Machine-learning estimates, not calculations

wurtzite ZnO, Sc at a site normally held by Zn immediately neighbouring Ag at a site normally held by Zn by surrogate HSE06 -> binding energy (positive if they attract) (Ag_Zn(-1) + Sc_Zn(+1) → Ag_Zn–Sc_Zn(0)) 0.58 eV
silicon, Cr_i-N_i complex by surrogate HSE06 -> binding energy (Fermi level at mid-gap) 1.6 eV
zircon, ZrSiO4, Al on Si's site next to interstitial Cl by ML-estimated HSE06 -> binding energy of the neutral pair 3.61 eV
A-La2O3, Ta replacing a La atom next to an O_i interstitial by ML-predicted HSE06 -> binding energy of the pair in charge state -3 0.43 eV
cubic In2O3, nearest-neighbor pair of a Fe_i interstitial and substitutional chlorine on the oxygen sublattice by estimated HSE06 -> binding energy of the neutral pair 0.01 eV
3C-SiC, O-on-C substitution as a nearest neighbour of the Li_i defect by ML-HSE06 -> pair binding energy at total charge +1 0.88 eV
bulk hexagonal BN, Si occupying one N site and a single Li interstitial side by side by ML-HSE06 -> binding energy for E_F pinned at the conduction band's bottom 0.96 eV
anatase TiO2, Ba on Ti's site next to Y on Ti's site by estimated HSE06 -> Fermi-level-dependent binding energy at the conduction band's bottom -0.1 eV
alpha-Al2O3 (R-3c), one Zn atom in place of a host Al atom with the Mo_Al substitutional defect as its nearest neighbour by ML-predicted HSE06 -> binding energy at E_F = mid-gap 0.57 eV
wurtzite GaN (P63mc), nearest-neighbor pair of antimony at a gallium site and aluminum in place of one gallium atom by ML-estimated HSE06 -> binding energy with the Fermi level at mid-gap -0.02 eV
HfZrO4 (Pc), La on the Hf site next to a Li_i interstitial, an ordered alloy by ML-estimated HSE06 -> binding energy (positive if they attract) (La_Hf(0) + Li_i(+1) → La_Hf–Li_i(+1)) 0.13 eV
zinc-blende SiGe, nickel substituting for silicon beside boron at a germanium site, an ordered alloy by ML-predicted HSE06 -> binding energy in the neutral charge state 0.46 eV